Surrogate-model predictions

At the ML-estimated HSE06 level, a complex of substitutional Si on the O sublattice and a Cu atom at an interstitial site in bixbyite In2O3 (Ia-3) (remark: shallow levels aren't counted) shows a E(+5/+3) − E_VBM of 1.39 eV.
According to ML-HSE06, the 1NN complex of a single Al interstitial with substitutional C on the N site in wurtzite AlN (remark: shallow levels aren't counted) has a +2/0 level, VBM-referenced of 4.23 eV.
According to ML-HSE06, substitutional C on the O site and interstitial C side by side in cuprite Cu2O (remark: shallow levels aren't counted) has a ε(+2/+1) above the valence band maximum of 0.15 eV.
At the ML-estimated HSE06 level, La on Hf's site next to a vacancy of Hf in monoclinic HfO2 (remark: shallow levels aren't counted) shows a ε(-1/-3) referenced to the valence band edge of 2.14 eV.
According to estimated HSE06, the S_C-Te_C pair in 4H-SiC (P63mc) (remark: shallow levels aren't counted) has a ε(+1/0) above the valence band maximum of 2.7 eV.
At the ML-HSE06 level, O replacing a N atom beside an As atom occupying a Ga site in wurtzite GaN (P63mc) (remark: shallow levels aren't counted) shows a transition level above valence band (+1/-1) of 3.15 eV.
At the ML-predicted HSE06 level, the first-neighbour pair formed by an empty N lattice site and a single Ge atom replacing B in h-BN (P63/mmc) (remark: shallow levels aren't counted) shows a +2/+1 ionization level above the VBM of 0.91 eV.
At the ML-predicted HSE06 level, the Ag_Si-N_O complex in low quartz (SiO2) (remark: shallow levels aren't counted) shows a -2/-3 charge-state transition energy above the VBM of 5.65 eV.
At the ML-estimated HSE06 level, Ag on Zr's site next to Lu on Hf's site in Hf0.5Zr0.5O2 in hafnia's polar orthorhombic form, with Hf and Zr in alternate (001) planes (remark: shallow levels aren't counted) shows a -1/-2 level relative to the VBM of 1.2 eV.
At the ML-HSE06 level, beryllium at an indium site paired with a P_Zn substitution in InGaZnO4 (P2/m) (an ordered alloy) (remark: shallow levels aren't counted) shows a transition level above valence band (+2/0) of 2.62 eV.
At the ML-predicted HSE06 level, the La_Al substitutional defect directly beside Ta at a site normally held by Al in α-Al2O3 (remark: shallow levels aren't counted) shows a transition level for -2/-3 relative to the VBM of 7.97 eV.
According to ML-estimated HSE06, La on the W sublattice in the first coordination shell of the H_i defect in 2H-WSe2 (remark: shallow levels aren't counted) has a transition level above valence band (0/-1) of 0.66 eV.